# Values estimated by a neural network for possibly hypothetical materials (not first-principles results)

ML-r²SCAN+rVV10 gives the (1 0 0) BeGe2MgN4 surface in Pc a surface energy of 2.13 J m⁻².
ML-r²SCAN predicts that the (10-11) Cu2Sr3Zn4 surface in P-6m2 has a surface energy of 0.71 J m⁻².
ML-r²SCAN predicts that the (0001) Mg2SiW2Zn surface in P-3m1 has a surface energy of 1.03 J m⁻².
ML-r²SCAN+rVV10 gives the (0 1 -1) Cl3F6NO7S3 surface in P-1 a surface energy of 0.12 J m⁻².
ML-r²SCAN predicts that the (1 0 1) CaN4WZn2 surface in I-4 has a surface energy of 1.22 J m⁻².
ML-r²SCAN gives the (103) surface of Ac2FeO2 in I4/mmm a surface energy of 0.71 J m⁻².
ML-r²SCAN predicts that the (0 0 1) AgCs3PdSn3 surface in Cmcm has a surface energy of 0.19 J m⁻².
ML-r²SCAN predicts that the (0001) F6SnZn surface in R-3 has a surface energy of 0.57 J m⁻².
ML-r²SCAN gives the (20-21) PtSe2 surface in P-3m1 a surface energy of 0.55 J m⁻².
ML-r²SCAN+rVV10 predicts that the (001) surface of AgCdInPo3 in C2221 has a surface energy of 0.33 J m⁻².
ML-r²SCAN predicts that the (116) surface of Ti2PtZn2 in I4/mmm has a surface energy of 1.77 J m⁻².
ML-r²SCAN gives the (2 1 0) ReSiV2 surface in P4_2/n a surface energy of 2.72 J m⁻².
ML-r²SCAN gives the (1 0 0) GaOY3 surface in Pm-3m a surface energy of 1.01 J m⁻².
ML-r²SCAN predicts that the (0 1 2) HfO4Pd surface in P2/c has a surface energy of 1.56 J m⁻².
ML-r²SCAN+rVV10 gives the (10-17) AlBNP surface in R3m a surface energy of 1.78 J m⁻².
ML-r²SCAN predicts that the (10-10) AgNd3S7Si surface in P6_3 has a surface energy of 0.66 J m⁻².
ML-r²SCAN+rVV10 gives the (1 1 0) Ag13Ga5 surface in Pm a surface energy of 1.13 J m⁻².
ML-r²SCAN predicts that the (11-2) surface of SrCa4Zn2 in P21/m has a surface energy of 0.52 J m⁻².
ML-r²SCAN gives the (331) surface of Sr2CoH6 in Fm-3m a surface energy of 0.67 J m⁻².
ML-r²SCAN gives the (0 0 1) CuFeGa surface in P4/nmm a surface energy of 1.42 J m⁻².
ML-r²SCAN+rVV10 gives the (1 1 4) Ca2MgNi4Sb3 surface in P-4m2 a surface energy of 1.10 J m⁻².
ML-r²SCAN gives the (2 0 1) Gd2O4Zn surface in C2/m a surface energy of 0.80 J m⁻².
ML-r²SCAN gives the (201) surface of Tc3Ir in Pmmn a surface energy of 3.09 J m⁻².
ML-r²SCAN+rVV10 gives the (1 1 0) BFrS2 surface in I-42d a surface energy of 0.25 J m⁻².